Crystal  Functional  Remark  ΔV_th [V]
amorphous SiO2/HfO2 with an oxide layer of 50% W and 50% Zr  ML-r²SCAN  a learned potential made the glass; this method failed a lab check; the HfO2 is largely crystalline  -0.150
amorphous SiO2/HfO2 with an oxide layer of 75% Y and 25% Be  ML-r²SCAN  a learned potential made the glass; this method failed a lab check; the HfO2 is largely crystalline  -0.304
amorphous SiO2/HfO2 with a mixed-oxide dipole layer (50% B, 50% P)  ML-r²SCAN  a learned potential made the glass; this method failed a lab check; the HfO2 is largely crystalline  -0.355
amorphous SiO2/HfO2 with a mixed-oxide dipole layer (50% Mo, 50% Ge)  ML-r²SCAN  a learned potential made the glass; this method failed a lab check; the HfO2 is largely crystalline  -0.181
amorphous SiO2/HfO2 with a mixed-oxide dipole layer (75% Sc, 25% Rb)  ML-r²SCAN  a learned potential made the glass; this method failed a lab check; the HfO2 is largely crystalline  -0.677
amorphous SiO2/HfO2 with a mixed-oxide dipole layer (50% Sr, 50% La)  ML-r²SCAN  a learned potential made the glass; this method failed a lab check; the HfO2 is largely crystalline  -0.947
amorphous SiO2/HfO2 with a mixed-oxide dipole layer (75% Mo, 25% P)  ML-r²SCAN  a learned potential made the glass; this method failed a lab check; the HfO2 is largely crystalline  -0.292
amorphous SiO2/HfO2 with an oxide layer of V, at 3.6×10¹⁴ cations/cm²  ML-r²SCAN  a learned potential made the glass; this method failed a lab check; the HfO2 is largely crystalline  -0.233
amorphous SiO2/HfO2 with a mixed-oxide dipole layer (75% C, 25% Ac)  ML-r²SCAN  a learned potential made the glass; this method failed a lab check; the HfO2 is largely crystalline  -0.677
amorphous SiO2/HfO2 with an oxide layer of 75% Y and 25% Yb  ML-r²SCAN  a learned potential made the glass; this method failed a lab check; the HfO2 is largely crystalline  -0.365
SiO2/HfO2 (amorphous, oxide dipole layer with Ce/Sn = 50/50, Ce + Sn dose: 3.6×10¹⁴ atoms/cm²)  ML-r²SCAN  a learned potential made the glass; this method failed a lab check; the HfO2 is largely crystalline  -0.310
amorphous SiO2/HfO2 with a mixed-oxide dipole layer (75% Yb, 25% Ti)  ML-r²SCAN  a learned potential made the glass; this method failed a lab check; the HfO2 is largely crystalline  -0.153
amorphous SiO2/HfO2 interface with 3.6×10¹⁴ thulium atoms per cm² added as an oxide layer  ML-r²SCAN  a learned potential made the glass; this method failed a lab check; the HfO2 is largely crystalline  -0.244
amorphous SiO2/HfO2 with a mixed-oxide dipole layer (50% In, 50% W)  ML-r²SCAN  a learned potential made the glass; this method failed a lab check; the HfO2 is largely crystalline  -0.205
amorphous SiO2/HfO2 with an oxide layer of 75% Th and 25% Li  ML-r²SCAN  a learned potential made the glass; this method failed a lab check; the HfO2 is largely crystalline  -0.586
amorphous SiO2/HfO2 with a mixed-oxide dipole layer (75% Zr, 25% Hg)  ML-r²SCAN  a learned potential made the glass; this method failed a lab check; the HfO2 is largely crystalline  -0.457